## ZrAs2S6 (Fdd2)
ML-r2SCAN+rVV10 shifted to the HSE06 gap results
direct absorption onset at α = 1 μm⁻¹: 2.81 eV

## Ca4PbTi2Te6 (C2)
ML-r2SCAN+rVV10 shifted to the HSE06 gap results
direct absorption onset at α = 1 μm⁻¹: 1.40 eV

## Ba2Mg(BO3)2 (R-3m)
ML-r2SCAN shifted to the HSE06 gap results
direct absorption onset at α = 1 μm⁻¹: 7.07 eV

## Li2TlCaCl8 (R32)
ML-r2SCAN+U shifted to the HSE06 gap results
direct absorption onset at α = 1 μm⁻¹: 1.54 eV

## RhTaO4 (Imma)
ML-r2SCAN shifted to the HSE06 gap results
direct absorption onset at α = 1 μm⁻¹: 3.01 eV

## BaBi2NiSe5 (I4/mcm)
ML-r2SCAN shifted to the HSE06 gap results
direct absorption onset at α = 1 μm⁻¹: 1.47 eV

## Se7HClCsNO4 (P21/c)
ML-r2SCAN+rVV10 shifted to the HSE06 gap results
direct absorption onset at α = 1 μm⁻¹: 3.10 eV

## TiV3Si3Ir2O15 (C2/c)
ML-r2SCAN+U shifted to the HSE06 gap results
direct absorption onset at α = 1 μm⁻¹: 1.79 eV

## K2SrPbCl6 (P21/c)
ML-r2SCAN+rVV10 shifted to the HSE06 gap results
direct absorption onset at α = 1 μm⁻¹: 5.50 eV

## LiPaAsN (P4/nmm)
ML-r2SCAN shifted to the HSE06 gap results
direct absorption onset at α = 1 μm⁻¹: 0.80 eV

## K3TeBrN3O5 (C2)
ML-r2SCAN+rVV10 shifted to the HSE06 gap results
direct absorption onset at α = 1 μm⁻¹: 2.41 eV

## FrIF2 (R-3m)
ML-r2SCAN shifted to the HSE06 gap + spin-orbit coupling results
direct absorption onset at α = 1 μm⁻¹: 5.52 eV

## Ca2Y8NpGe6O28 (R-3)
ML-r2SCAN shifted to the HSE06 gap results
direct absorption onset at α = 1 μm⁻¹: 4.99 eV

## Cu(N2)(AsF6) (P21/c)
ML-r2SCAN+rVV10 shifted to the HSE06 gap results
direct absorption onset at α = 1 μm⁻¹: 4.76 eV

## Ca2Mg6Rh3Cl3O17 (P-1)
ML-r2SCAN+U shifted to the HSE06 gap results
direct absorption onset at α = 1 μm⁻¹: 2.11 eV

## C14H10N2Se (C2/c)
ML-r2SCAN+rVV10 shifted to the HSE06 gap results
direct absorption onset at α = 1 μm⁻¹: 3.68 eV

## Li2CdSiO4 (Pmn21)
ML-r2SCAN shifted to the HSE06 gap results
direct absorption onset at α = 1 μm⁻¹: 5.18 eV

## KTlMgF4 (I4mm)
ML-r2SCAN shifted to the HSE06 gap results
direct absorption onset at α = 1 μm⁻¹: 5.21 eV

## Ca9CdO10 (C2/m)
ML-r2SCAN shifted to the HSE06 gap results
direct absorption onset at α = 1 μm⁻¹: 5.21 eV

## La3H4C4O (P21)
ML-r2SCAN+rVV10 shifted to the HSE06 gap results
direct absorption onset at α = 1 μm⁻¹: 1.93 eV

## CsThRuH6 (R3c)
ML-r2SCAN shifted to the HSE06 gap results
direct absorption onset at α = 1 μm⁻¹: 2.80 eV

## ScInTeO6 (Pna21)
ML-r2SCAN+rVV10 shifted to the HSE06 gap results
direct absorption onset at α = 1 μm⁻¹: 4.64 eV

## C12H14N4O6Zn (P-1)
ML-r2SCAN+rVV10 shifted to the HSE06 gap results
direct absorption onset at α = 1 μm⁻¹: 4.14 eV

## Hf2TiN4 (Pnma)
ML-r2SCAN+rVV10 shifted to the HSE06 gap results
direct absorption onset at α = 1 μm⁻¹: 2.27 eV

## Mg2AlO2(ZrO3) (R-3m)
ML-r2SCAN+U shifted to the HSE06 gap results
direct absorption onset at α = 1 μm⁻¹: 1.66 eV

## AuIn8As7S32 (P1)
ML-r2SCAN shifted to the HSE06 gap + spin-orbit coupling results
direct absorption onset at α = 1 μm⁻¹: 1.69 eV

## Pb2NbMoO6 (Fm-3m)
ML-r2SCAN+U shifted to the HSE06 gap results
direct absorption onset at α = 1 μm⁻¹: 1.73 eV

## Mg3CdO4 (Cm)
ML-r2SCAN shifted to the HSE06 gap results
direct absorption onset at α = 1 μm⁻¹: 3.41 eV

## ordered Na0.8Li0.2At (R-3m)
ML-r2SCAN+rVV10 shifted to the HSE06 gap results
direct absorption onset at α = 1 μm⁻¹: 3.40 eV

## Ca3Cu2Fe2O5Se2 (I4/mmm)
ML-r2SCAN shifted to the HSE06 gap results
direct absorption onset at α = 1 μm⁻¹: 2.16 eV

## NaI (Pm-3m)
ML-r2SCAN shifted to the HSE06 gap + spin-orbit coupling results
direct absorption onset at α = 1 μm⁻¹: 3.99 eV

## Sm3YCu2O8 (P4mm)
ML-r2SCAN shifted to the HSE06 gap results
direct absorption onset at α = 1 μm⁻¹: 3.18 eV